Estimates for ideal, clean interfaces

| formula | method | remark | result |
|---|---|---|---|
| hexagonal NiSb(10-10)/hexagonal V$_{2}$AlC(0001) | ML-predicted r2SCAN+rVV10 | - | ideal work of separation (W$_{sep}$) 3.04 J m⁻² |
| PbFCl-type BaHBr(001)/cubic BeS(100) | ML-predicted r2SCAN+rVV10 | - | ideal work of separation (W$_{sep}$) 0.25 J m⁻² |
| cubic GaAs(110)/orthorhombic LaInO$_{3}$(100) | ML-predicted r2SCAN+rVV10 | - | ideal work of separation (W$_{sep}$) 1.35 J m⁻² |
| tetragonal NbAs(001)/hexagonal LaZn$_{5}$(11-21) | ML-predicted r2SCAN+rVV10 | - | ideal work of separation (W$_{sep}$) 3.42 J m⁻² |
| I4/m Ti5Se4(110) on Pnma NiSi(001) | ML-predicted r2SCAN+rVV10 | - | ideal work of separation (W$_{sep}$) 1.46 J m⁻² |
| SiO$_{2}$(001) (P4$_{1}$2$_{1}$2)/rhombohedral B(01-12) | ML-predicted r2SCAN+rVV10 | - | ideal work of separation (W$_{sep}$) 3.56 J m⁻² |
| B2 YAg(110)/antifluorite Ir$_{2}$P(100) | ML-predicted r2SCAN+rVV10 | - | ideal work of separation (W$_{sep}$) 4.41 J m⁻² |
| cubic LaPb$_{3}$(100)/cubic ScAl$_{3}$(111) | ML-predicted r2SCAN+rVV10 | - | ideal work of separation (W$_{sep}$) 1.67 J m⁻² |
| Li(110) bonded to YAlO$_{3}$(100) (orthorhombic perovskite type) | ML-predicted r2SCAN+rVV10 | this method failed a lab check: a work of adhesion's change between two substrates | separation work 1.34 J m⁻² |
| α-Al(110)/orthorhombic CaZrO$_{3}$(010) | ML-predicted r2SCAN+rVV10 | this method failed a lab check: work of separation | ideal work of separation (W$_{sep}$) 1.29 J m⁻² |
| hexagonal HfB$_{2}$(0001)/orthorhombic CaAg(010) | ML-predicted r2SCAN+rVV10 | - | ideal work of separation (W$_{sep}$) 2.61 J m⁻² |
| Pm-3m YPd3(100) on F-43m CdSe(100) | ML-predicted r2SCAN+rVV10 | this method failed a lab check: work of separation | ideal work of separation (W$_{sep}$) 1.68 J m⁻² |
| tetragonal FePt(001)/tetragonal BaS$_{3}$(001) | ML-predicted r2SCAN+rVV10 | this method failed a lab check: work of separation | ideal work of separation (W$_{sep}$) 2.87 J m⁻² |
| tetragonal CoPt(001)/rhombohedral RbSmO$_{2}$(10-11) | ML-predicted r2SCAN+rVV10 | this method failed a lab check: work of separation | ideal work of separation (W$_{sep}$) 0.89 J m⁻² |
| α-Ti$_{2}$Se(010)/orthorhombic MoP$_{2}$(010) | ML-predicted r2SCAN+rVV10 | - | ideal work of separation (W$_{sep}$) 2.39 J m⁻² |
| cubic HfRu(100)/cubic CoAl(110) | ML-predicted r2SCAN+rVV10 | - | ideal work of separation (W$_{sep}$) 4.37 J m⁻² |
| F-43m YPtSb(110) on Fm-3m SrTe(100) | ML-predicted r2SCAN+rVV10 | - | ideal work of separation (W$_{sep}$) 0.72 J m⁻² |
| cubic NbN(100)/cubic MgAu(110) | ML-predicted r2SCAN+rVV10 | - | ideal work of separation (W$_{sep}$) 1.7 J m⁻² |
| cubic Si(110)/cubic NbRuSb(110) | ML-predicted r2SCAN+rVV10 | - | ideal work of separation (W$_{sep}$) 2.71 J m⁻² |
| Sr(111) on Ta-ended TaN(10−11) (tungsten carbide structure) | ML-predicted r2SCAN+rVV10 | this method has passed no lab check, and failed one on pairs that react | separation work 1.98 J m⁻² |
| tetragonal Pt$_{3}$Ge(101)/tetragonal Sn(100) | ML-predicted r2SCAN+rVV10 | - | ideal work of separation (W$_{sep}$) 2.36 J m⁻² |
| P6222 NbGe2(10-10) on Fm-3m Ir2P(110) | ML-predicted r2SCAN+rVV10 | - | ideal work of separation (W$_{sep}$) 3.36 J m⁻² |
| Fd-3m La2Zr2O7(110) on R-3m Sr3P2O8(01-12) | ML-predicted r2SCAN+rVV10 | - | ideal work of separation (W$_{sep}$) 1.04 J m⁻² |
| rock-salt KF(100)/cubic BN(110) | ML-predicted r2SCAN+rVV10 | - | ideal work of separation (W$_{sep}$) 0.7 J m⁻² |